Estimated by a model fitted to DFT

estimated r2SCAN+rVV10 predicts that P63/m Nb3Se4(11-20) on P-31m CdAs2O6(10-10) (remark: this method failed a lab check: work of separation) has a work of separation of 1.46 J/m².
estimated r2SCAN+rVV10 predicts that a film of HoNiSb(110) on InN(11-20) has a work of separation of 1.87 J/m².
estimated r2SCAN+rVV10 predicts that C2/m Nb2Se(001) on P6/mmm SrPd5(11-21) has a work of separation of 2.18 J/m².
estimated r2SCAN+rVV10 gives a film of Pd₃Te₂(010) on Li₃Sb(110) (remark: this method failed a lab check: work of separation) a work of separation of 1.37 J/m².
estimated r2SCAN+rVV10 predicts that Fm-3m Fe3Al(100) on P42/m PdS(001) (remark: this method failed a lab check: work of separation) has a work of separation of 3.29 J/m².
estimated r2SCAN+rVV10 gives a film of InF₃(01-12) on BaMg₂Bi₂(0001) a work of separation of 1.02 J/m².
estimated r2SCAN+rVV10 predicts that a film of FeP₂(101) on AgCuS(110) has a work of separation of 1.32 J/m².
estimated r2SCAN+rVV10 predicts that Pm-3m CuAu3(100) on R-3m NaInSe2(10-14) (remark: this method failed a lab check: work of separation) has a work of separation of 1.14 J/m².
estimated r2SCAN+rVV10 gives P63/mmc MnSb(10-10) on Fd-3m Lu2Ti2O7(110) (remark: this method failed a lab check: work of separation) a work of separation of 0.61 J/m².
estimated r2SCAN+rVV10 predicts that Fm-3m La(111) on Fm-3m ZrN(100) has a work of separation of 2.16 J/m².
estimated r2SCAN+rVV10 predicts that a film of CaP(10-10) on NiF₂(100) has a work of separation of 1.53 J/m².
estimated r2SCAN+rVV10 predicts that a film of YCu₅(0001) on YNi₂(111) has a work of separation of 3.52 J/m².
estimated r2SCAN+rVV10 gives a film of ZrGe₂(010) on YAg(100) a work of separation of 3.29 J/m².
estimated r2SCAN+rVV10 predicts that a film of PbSe(100) on RbTbSe₂(0001) has a work of separation of 0.24 J/m².
estimated r2SCAN+rVV10 predicts that the Fe(110)–Zr-terminated SrZrO₃(010) interface (remark: this method failed a lab check: a work of adhesion's change between two substrates) has a work of separation of 1.71 J/m².
estimated r2SCAN+rVV10 gives a film of Rh(111) on WN(0001) a work of separation of 6.3 J/m².
estimated r2SCAN+rVV10 predicts that a film of BaPd(010) on TlSbTe₂(11-20) (remark: this method failed a lab check: work of separation) has a work of separation of 1.26 J/m².
estimated r2SCAN+rVV10 predicts that P63/mmc Lu(0001) on F-43m GaN(110) (remark: this method failed a lab check: work of separation) has a work of separation of 3.32 J/m².
estimated r2SCAN+rVV10 predicts that I4/mmm In(101) on Fm-3m ScB12(111) has a work of separation of 2.07 J/m².
estimated r2SCAN+rVV10 gives a film of PtIn₂(111) on Bi₂OS₂(001) (remark: this method failed a lab check: work of separation) a work of separation of 0.53 J/m².
estimated r2SCAN+rVV10 gives a film of Nb₃S₄(11-20) on ε-GaSe(0001) (remark: this method failed a lab check: work of separation) a work of separation of 0.24 J/m².
estimated r2SCAN+rVV10 predicts that a film of MnPt(101) on cubic ZrO₂(111) (remark: this method failed a lab check: work of separation) has a work of separation of 1.2 J/m².
estimated r2SCAN+rVV10 predicts that a film of Nb₃Sn(100) on Nb(100) has a work of separation of 4.23 J/m².
estimated r2SCAN+rVV10 predicts that a film of Ba₂ZrS₄(001) on Ag₂ZnSnS₄(001) has a work of separation of 0.61 J/m².